Estimated by a model fitted to DFT

When P6/mmm HfB2(11-20) on P63/mmc Lu(10-10) is calculated with ML-predicted r²SCAN+rVV10, the work of separation is 4.87 J/m².
When the cubic V3Sn(110)/tetragonal HfH2(101) interface is calculated with ML-predicted r²SCAN+rVV10, the work of separation is 3.45 J/m².
When Pmmn Cu3Al(021) on R-3m Pt3Te4(0001) is calculated with ML-predicted r²SCAN+rVV10, the work of separation is 1.14 J/m².
We ran ML-predicted r²SCAN+rVV10 on the hexagonal VB2(10-11)/L12 Ni3Si(110) interface and found that its work of separation is 4.01 J/m².
We ran ML-predicted r²SCAN+rVV10 on Fd-3m Bi2Ir2O7(100) on I-4 ZnGa2S4(100) (remark: this method failed a lab check: work of separation) and found that its work of separation is 0.62 J/m².
When a La(001) coating on Ti-terminated Ti3AlC2(0001) (312 MAX structure) is calculated with ML-predicted r²SCAN+rVV10 (remark: this method has passed no lab check, and failed one on pairs that react), the work of separation is 2.44 J/m².
When the cubic PrB6(111)/orthorhombic SrCO3(001) interface is calculated with ML-predicted r²SCAN+rVV10 (remark: this method failed a lab check: work of separation), the work of separation is 0.75 J/m².
When the hexagonal MoN(11-20)/hexagonal Pt2B(0001) interface is calculated with ML-predicted r²SCAN+rVV10, the work of separation is 3.27 J/m².